According to ML-r²SCAN, SrScAl2 (space group P4/mmm) has a shear modulus of 31.9 GPa.

According to ML-r²SCAN, Rb5Ta2Nb3O10F10 (space group #87) has a shear modulus of 32.9 GPa.

According to ML-r²SCAN, Ir6Ge (space group #11) has a shear modulus of 142 GPa.

At the ML-r²SCAN level, Ni2ZnGeSi2 (space group R3m) shows a shear modulus of 46.9 GPa.

According to ML-r²SCAN, Nb3In3CuAu2 (space group #162) has a shear modulus of 53 GPa.

According to ML-r2SCAN+rVV10, Zr6Hg2Ga2F3 (space group #164) has a shear modulus of 45.5 GPa.

At the ML-r²SCAN level, CrRh3Zn2 (space group #123) shows a shear modulus of 83 GPa.

According to ML-r²SCAN, Li6Ca2ZnN4 (space group C2/c) has a shear modulus of 55 GPa.

At the ML-r²SCAN level, Al8Fe6Co3 (space group #4) shows a shear modulus of 81 GPa.

At the ML-PBEsol level, Rb2Zr3Te6 (space group #12) shows a shear modulus of 17.2 GPa.

At the ML-r²SCAN level, LaYCo2Al (space group #44) shows a shear modulus of 25.9 GPa.

According to ML-r²SCAN, Cs2Li3FeO4 (space group #1) has a shear modulus of 22.7 GPa.

At the ML-r2SCAN+rVV10 level, Na5Zn32Ge4 (space group P-4m2) shows a shear modulus of 33.5 GPa.

According to ML-r2SCAN+U, Ba2BiRuO6 (space group #12) has a shear modulus of 39.6 GPa.

According to ML-r²SCAN, HfPtZn (space group Cmcm) has a shear modulus of 64 GPa.

At the ML-r²SCAN level, CaNi4Sb12 (space group #204) shows a shear modulus of 29.4 GPa.